Predictions of a model fitted to DFT for real and hypothetical materials (not first-principles results):

Formula	Space group	Method	Result
Cr1 Ni5 Y1(201)	P4/mmm	an ML model of the study of adsorption in HSE06 (starting from r²SCAN's structures)	C adsorption energy (HSE06) 1.45 eV
As2 Mg12 Ni15 Sc2(001)	C2/m	ML-RPBE	CO adsorption energy (RPBE) -0.94 eV
Ge1 Ni1 Pd1(10-10)	P-62m	ML-r2SCAN meta-GGA	meta-GGA (r2SCAN) adsorption energy for *N 0.70 eV
Cs1 Ge3 Ni4(110)	P4/mmm	an ML model of the study of adsorption in HSE06+D4 (starting from r²SCAN+rVV10's structures)	ΔE_O* (HSE06+D4) -0.04 eV